Machine-learning estimates, not calculations

Compound  Method  Remark  Work of separation [J/m2]
R-3m Sr₃P₂O₈ (0001) deposited on I-42d CuBSe₂ (103)  ML-predicted r2SCAN+rVV10  -  0.5
P6₃/mmc Zn (0001) deposited on P6₃mc ZnS (0001)A  ML-predicted r2SCAN+rVV10  this method failed a lab check: work of separation  0.4
Cmcm Ta₃N₅ (001) deposited on P-3m1 Pr₂O₂S (0001)  ML-predicted r2SCAN+rVV10  -  1.7
Fm-3m PtSn₂ (111) deposited on F-43m ZnS (111)B  ML-predicted r2SCAN+rVV10  this method failed a lab check: work of separation  0.9
P63/mmc Cd(10-10) on P-3m1 CaCd2As2(0001)  ML-predicted r2SCAN+rVV10  this method failed a lab check: work of separation  0.8
P63/mmc Ti2AlC(0001) on Pnma BaSi2O5(100)  ML-predicted r2SCAN+rVV10  this method failed a lab check: work of separation  0.4
Fd-3m ZnGa₂O₄ (111) deposited on Cmcm InVO₄ (010)  ML-predicted r2SCAN+rVV10  -  1.2
P6₃/mmc NiSb (10-11) deposited on Fm-3m CaS (100)  ML-predicted r2SCAN+rVV10  this method failed a lab check: work of separation  1
P4₂/mnm Ti₂N (110) deposited on P4₂/mnm ZnF₂ (110)  ML-predicted r2SCAN+rVV10  this method failed a lab check: work of separation  2.4
Fm-3m Pd (100) deposited on P6/mmm YGa₂ (10-11)  ML-predicted r2SCAN+rVV10  -  4
Pnma BiF₃ (100) deposited on Fm-3m SnTe (100)  ML-predicted r2SCAN+rVV10  -  0.4
Fd-3m LaRh₂ (100) deposited on Fm-3m ScSe (100)  ML-predicted r2SCAN+rVV10  -  2.1
Pm-3m KTaO3(110) on Cmc21 Bi2GeO5(110)  ML-predicted r2SCAN+rVV10  -  1.1
Pnma HfSi (001) deposited on P-42₁m AgYTe₂ (100)  ML-predicted r2SCAN+rVV10  this method failed a lab check: work of separation  1.3
P4/mbm Ta3B2(110) on P41212 SiO2(101)  ML-predicted r2SCAN+rVV10  this method failed a lab check: work of separation  2.7
P-62m Pd2Si(10-10) on F-43m GaN(110)  ML-predicted r2SCAN+rVV10  this method failed a lab check: work of separation  2.3
R-3 BaSnF₆ (01-12) deposited on P2/c ScTaO₄ (110)  ML-predicted r2SCAN+rVV10  -  1.1
P6/mmm HfB₂ (10-11) deposited on Pm-3m SmRh (110)  ML-predicted r2SCAN+rVV10  -  3.1
I4/mmm TiAl₃ (001) deposited on P-42₁c Pd₄S (100)  ML-predicted r2SCAN+rVV10  -  4.9
Pm-3m YbPd(111) on I4/mcm CuAl2(110)  ML-predicted r2SCAN+rVV10  -  3.4
I4/mcm Mo₂B (211) deposited on I4/mmm TiGa₃ (112)  ML-predicted r2SCAN+rVV10  -  3.8
I4/m Nb₅Se₄ (100) deposited on F-43m GaP (110)  ML-predicted r2SCAN+rVV10  this method failed a lab check: work of separation  0.4
P-6m2 MoC (11-20) deposited on I4/mcm CuAl₂ (211)  ML-predicted r2SCAN+rVV10  -  3.4
R-3m Bi (0001) deposited on Pm-3m YbIn (111)  ML-predicted r2SCAN+rVV10  -  1.1